crystal & functional & remark & result \\
\hline
melt-quenched amorphous Al$_{13.8}$Si$_{12.9}$Mg$_{12.5}$Ti$_{2.5}$O$_{46.6}$N$_{11.7}$ & ML-r2SCAN meta-GGA & a learned potential made the glass & estimated bandgap energy with band tails included 2.84 eV \\
melt-quenched amorphous Se-Te-Sb (10 at.% Te and 9 at.% Sb, balance Se) & ML-HSE06 hybrid DFT & a learned potential made the glass & estimated energy gap excluding band tails 1.67 eV \\
melt-quenched amorphous Si-Ta-Mg-O (cation ratio Si:Ta:Mg = 55:38:7) & ML-HSE06 hybrid DFT & a learned potential made the glass & estimated bandgap energy with band tails included 4.99 eV \\
melt-quenched amorphous (Ga$_{0.58}$Al$_{0.22}$La$_{0.2}$)$_{2}$O$_{3}$ & ML-HSE06 hybrid DFT & a learned potential made the glass & estimated bandgap energy with band tails included 4.68 eV \\
melt-quenched amorphous Si-Y-Ti-O (cation ratio Si:Y:Ti = 66:28:6) & ML-r2SCAN meta-GGA & a learned potential made the glass & estimated bandgap energy with band tails included 3.62 eV \\
melt-quenched amorphous Si$_{18.1}$La$_{15.9}$Ti$_{3}$O$_{57.4}$N$_{5.7}$ & ML-HSE06 hybrid DFT & a learned potential made the glass & estimated bandgap energy with band tails included 4.33 eV \\
melt-quenched amorphous Te-Al-Se (25 at.% Al and 8 at.% Se, balance Te) & ML-HSE06 hybrid DFT & a learned potential made the glass & estimated energy gap excluding band tails 1.52 eV \\
melt-quenched amorphous Si-Ta-La-O (cation ratio Si:Ta:La = 71:16:13) & ML-r2SCAN meta-GGA & a learned potential made the glass & estimated bandgap energy with band tails included 4.14 eV \\
melt-quenched amorphous Al-Ta-Si-O (cation ratio Al:Ta:Si = 66:26:8) & ML-HSE06 hybrid DFT & a learned potential made the glass & estimated bandgap energy with band tails included 5.05 eV \\
amorphous Si50Y28Sc22 oxide & ML-HSE06 hybrid DFT & a learned potential made the glass & estimated bandgap energy with band tails included 5.70 eV \\
melt-quenched amorphous Si$_{21.3}$Mg$_{21.3}$O$_{44.8}$N$_{12.6}$ & ML-HSE06 hybrid DFT & a learned potential made the glass & estimated bandgap energy with band tails included 4.29 eV \\
amorphous Ga23As10Se40Te27 & ML-r2SCAN+D3 & a learned potential made the glass & estimated energy gap excluding band tails 1.28 eV \\